Surrogate-model predictions

surrogate r2SCAN predicts that the interstitial Mg atom, q = 0 in 4H-SiC has a hopping barrier for long-range diffusion of 1.96 eV.
ML-HSE06 predicts that Nb on the Zr site paired with a Zr vacancy with charge -3 in tetragonal ZrO2 has a migration barrier of 3.43 eV.
ML-predicted HSE06 gives the nearest-neighbour pair of one Lu atom in place of a host Hf atom and a single Te atom replacing O in monoclinic HfO2 a binding energy with the Fermi level at the conduction band's bottom of 0.14 eV.
ML-HSE06 gives the Zn-on-Sc substitution directly beside B on the Sc sublattice in bixbyite Sc2O3 a complex binding energy, B_Sc(0) + Zn_Sc(0) → B_Sc–Zn_Sc(0) of 0.69 eV.
ML-estimated HSE06 gives a nearest-neighbor pair of Mg substituting for Si and a Lu atom occupying a Si site in α-quartz SiO2 an association energy for Lu_Si(-1) + Mg_Si(-1) → Lu_Si–Mg_Si(-2) of 0.08 eV.
ML-estimated r2SCAN gives Co atom at an interstitial site [0] in BN (space group F-43m) (zinc-blende) a migration barrier of 0.73 eV.
ML-HSE06 predicts that S substituting for O next to Sn on the Al site in α-Al2O3 (remark: shallow levels aren't counted) has a transition level above valence band (+1/-1) of 5.74 eV.
ML-r2SCAN predicts that Zn(i), q = +2 in C (space group Fd-3m) (diamond-cubic) has a migration barrier of 1.23 eV.
ML-estimated HSE06 gives an interstitial Co atom and a vacant Ge site on neighbouring sites in diamond-cubic Ge (space group Fd-3m) (remark: shallow levels aren't counted) a (-2/-3) level measured from the valence band maximum of 0.61 eV.